Surrogate-model predictions for materials that may not exist (not calculations):

Q: What does an ML model of the study of adsorption in HSE06 (starting from r2SCAN's structures) give for the (0001) surface of Mg12Ca2Zn7 [P-3]?
A: The adsorption energy E_ads of CH3 calculated with the HSE06 hybrid functional is 0.46 eV.

Task: estimate the ML-r2SCAN result for the (311) surface of UZn6Ge4As15 [Fm-3m].
Answer: E_surf 0.58 J/m²